## Sn3SiO5 [P2/c, no. 13]
ML-DFT-r2SCAN results
high-frequency dielectric constant ε_∞: 5.11

## Fr2Mn6Se6S [Fmmm, no. 69]
ML-DFT-HSE06 results
high-frequency dielectric constant ε_∞: 5.12

## K2BiIO6 [Fm-3m, no. 225]
ML-DFT-r2SCAN results
high-frequency dielectric constant ε_∞: 4.55

## K2AgVS4 [Fddd, no. 70]
ML-DFT-HSE06 results
high-frequency dielectric constant ε_∞: 4.26

## LuYB2O6 [C2/m, no. 12]
ML-DFT-r2SCAN results
high-frequency dielectric constant ε_∞: 3.29

## Rb2KUO4 [C2/m, no. 12]
ML-HSE06, on the structure from r2SCAN+U results
high-frequency dielectric constant ε_∞: 3.15

## MnHf(AsO4)2 [I-4m2]
ML-DFT-HSE06 results
high-frequency dielectric constant ε_∞: 3.57

## Sc2Si4S11 [C2221]
ML-DFT-r2SCAN results
high-frequency dielectric constant ε_∞: 5.42

## MgBeS2 [Cm]
ML-DFT-HSE06 results
high-frequency dielectric constant ε_∞: 4.28

## Sr15GaSi2Sb13 [Cmce]
ML-r2SCAN and r2SCAN+rVV10 results
high-frequency dielectric constant ε_∞: 9.8

## Sc2Hf3Co3Cu2Sn2Sb3 [R3m, no. 160]
ML-DFT-r2SCAN results
ε_∞ (r2SCAN): 19.8

## InScS3 [I222, no. 23]
ML-DFT-HSE06 results
high-frequency dielectric constant ε_∞: 6.06

## Cs3BSb2 [C2/c, no. 15]
ML-r2SCAN and r2SCAN+rVV10 results
high-frequency dielectric constant ε_∞: 4.92

## Ti2ZnNiO6 [Cc, no. 9]
ML-r2SCANh results
high-frequency dielectric constant ε_∞: 5.15

## Ag3In3TiSe8 [P1]
ML-DFT-HSE06 results
high-frequency dielectric constant ε_∞: 7.08

## K2Mg3Al2SiS9 [P312, no. 149]
ML-DFT-HSE06 results
high-frequency dielectric constant ε_∞: 3.84